Estimated by a model fitted to DFT

* monoclinic hafnium oxide (space group P21/c), Sc_{Hf}-Ta_{Hf} pair: surrogate HSE (remark: shallow levels aren't counted) (+1/0) thermodynamic transition level above the valence band edge 0.34 eV